LiPbP3O9 in P-1 was studied in ML-r2SCAN meta-GGA, where its electron effective mass equals 1.49 m0. Within ML-r2SCAN meta-GGA, Ca₃MgZnSn₁₀F₄₂ in C2, #5 is found to have an electron effective mass of 1.80 m0. Within ML-r2SCAN meta-GGA, Sn₃BN₅ in Pnma, #62 is found to have an electron effective mass of 0.223 m0. CoGaF5 in P4/nmm was studied in ML-r2SCAN+U, where its electron effective mass equals 6.4 m0. Within ML-r2SCAN+rVV10, Fr₂CdBr₂Cl₂ in I4/mmm, #139 is found to have an electron effective mass of 0.42 m0. Within ML-r2SCAN+U+rVV10, C3F4FeO5 in Pc is found to have an electron effective mass of 20.4 m0. CaCuGeO₄ in Cmcm, #63 was studied in ML-r2SCAN meta-GGA, where its electron effective mass equals 6.0 m0. Ca₆CoN₅ in P6₃/mcm, #193 was studied in ML-r2SCAN meta-GGA, where its electron effective mass equals 8.6 m0. Within ML-r2SCAN+rVV10, K8MnBeAs2P2 in P-1 is found to have an electron effective mass of 0.35 m0. TlSr₂RuO₆ in P2₁/c, #14 was studied in ML-r2SCAN meta-GGA, where its electron effective mass equals 1.19 m0. Within ML-r2SCAN meta-GGA, ordered Hg₀.₂₅Mg₀.₇₅H₂ in Pm3̄m, #221 is found to have an electron effective mass of 0.34 m0. Within ML-r2SCAN meta-GGA, KTbP4O12 in C2/c is found to have an electron effective mass of 0.53 m0.